Properties predicted by machine learning for possibly hypothetical materials.

When a (110)-oriented surface of Zr-Ru-Pt-Zn compound ZrRuPtZn [F-43m] is calculated with ML-DFT (r2SCAN), the γ_surf is 2.02 J/m².